Estimates from a network trained on simulations (not calculations).

When MgNiS4 (2L) is calculated with ML-r²SCAN+rVV10 (remark: this method failed a lab check), the work of separation is 0.381 J/m².
We ran ML-r²SCAN+rVV10 on Mg2Al2Se5 (2L) (remark: this method failed a lab check) and found that its work of separation is 0.239 J/m².
When YCBr (2L) is calculated with ML-r²SCAN+rVV10 (remark: this method failed a lab check), the work of separation is 0.226 J/m².
When AsS2O5(OH) (2L) is calculated with ML-r²SCAN+rVV10 (remark: this method failed a lab check), the work of separation is 0.225 J/m².
We ran ML-r²SCAN+rVV10 on MnAs2Te4 (2L) (remark: this method failed a lab check) and found that its work of separation is 0.332 J/m².
We ran ML-r²SCAN+rVV10 on SiSb2S6 (2L) (remark: this method failed a lab check) and found that its work of separation is 0.269 J/m².
We ran ML-r²SCAN+rVV10 on bilayer NiP (remark: this method failed a lab check) and found that its work of separation is 0.478 J/m².
We ran ML-r²SCAN+rVV10 on TaPd2Te3 (2L) (remark: this method failed a lab check) and found that its work of separation is 0.367 J/m².
When TaCoS4 (2L) is calculated with ML-r²SCAN+rVV10 (remark: this method failed a lab check), the work of separation is 0.335 J/m².
When bilayer TaNi2TeSe is calculated with ML-r²SCAN+rVV10 (remark: this method failed a lab check), the work of separation is 0.366 J/m².
When bilayer Nb3WTe8 is calculated with ML-r²SCAN+rVV10 (remark: this method failed a lab check), the work of separation is 0.375 J/m².
When bilayer SnBi2S4 is calculated with ML-r²SCAN+rVV10 (remark: this method failed a lab check), the work of separation is 0.280 J/m².